formula; functional; remark; electron injection barrier [eV]
titanium diselenide–1L-GeS interface; ML-r2SCAN+rVV10 with HSE06 band edges; this method failed a lab check; 2.06
tungsten disilicide (110)–1L-GaTe interface; ML-r2SCAN+rVV10 with HSE06 band edges; this method failed a lab check; 0.52